Surrogate-model predictions

{"formula": "Sr(111) bonded to MoN(0001)", "xc": "ML-predicted r²SCAN+rVV10", "remark": "this method has passed no lab check, and failed one on pairs that react", "interfacial cleavage energy [J m-2]": 2.76}
{"formula": "Nb5Te4(110) [I4/m] grown on TiAl3(001) [I4/mmm]", "xc": "ML-predicted r²SCAN+rVV10", "work of separation (WoS) [J m-2]": 1.76}
{"formula": "Pm-3m Sr3BiN(110) on Fd-3m Bi2Sn2O7(110)", "xc": "ML-predicted r²SCAN+rVV10", "work of separation (WoS) [J m-2]": 1.26}
{"formula": "Ni2Ge(001) [Pnma] grown on Co2Si(100) [Pnma]", "xc": "ML-predicted r²SCAN+rVV10", "work of separation (WoS) [J m-2]": 4.56}
{"formula": "Pm-3m LaZn(100) on I4/m Hf5Te4(110)", "xc": "ML-predicted r²SCAN+rVV10", "work of separation (WoS) [J m-2]": 1.46}
{"formula": "CuZn(110) bonded to Sr-terminated SrMoO3(001)", "xc": "ML-predicted r²SCAN+rVV10", "remark": "this method has passed no lab check, and failed one on pairs that react", "interfacial cleavage energy [J m-2]": 1.17}
{"formula": "LiPb(10-11) [R-3m] grown on LaB6(111) [Pm-3m]", "xc": "ML-predicted r²SCAN+rVV10", "work of separation (WoS) [J m-2]": 1.23}
{"formula": "Ru(0001) [P6_3/mmc] grown on Pt2Si(112) [I4/mmm]", "xc": "ML-predicted r²SCAN+rVV10", "work of separation (WoS) [J m-2]": 3.89}
{"formula": "R-3m CuAlO2(01-12) on I23 Bi12GeO20(110)", "xc": "ML-predicted r²SCAN+rVV10", "work of separation (WoS) [J m-2]": 0.62}
{"formula": "Ni2Si(101) [Pnma] grown on MgAu(110) [Pm-3m]", "xc": "ML-predicted r²SCAN+rVV10", "work of separation (WoS) [J m-2]": 2.5}
{"formula": "LaZn5(0001) [P6/mmm] grown on RuO2(101) [P4_2/mnm]", "xc": "ML-predicted r²SCAN+rVV10", "work of separation (WoS) [J m-2]": 2.73}
{"formula": "TiAl(101) bonded to NbO(110)", "xc": "ML-predicted r²SCAN+rVV10", "remark": "this method has passed no lab check, and failed one on pairs that react", "interfacial cleavage energy [J m-2]": 3.19}
{"formula": "NdHg(111) [Pm-3m] grown on RuAl2(001) [Fddd]", "xc": "ML-predicted r²SCAN+rVV10", "remark": "this method failed a lab check: work of separation", "work of separation (WoS) [J m-2]": 2.38}
{"formula": "I4/mmm MoSi2(001) on P63/mmc GaS(0001)", "xc": "ML-predicted r²SCAN+rVV10", "remark": "this method failed a lab check: work of separation", "work of separation (WoS) [J m-2]": 0.38}
{"formula": "LaRh2(111) [Fd-3m] grown on Fe3C(110) [Pnma]", "xc": "ML-predicted r²SCAN+rVV10", "work of separation (WoS) [J m-2]": 2.68}
{"formula": "R3m MoS2(0001) on P-4m2 InGaP2(100) [zincblende (110)]", "xc": "ML-predicted r²SCAN+rVV10", "work of separation (WoS) [J m-2]": 0.29}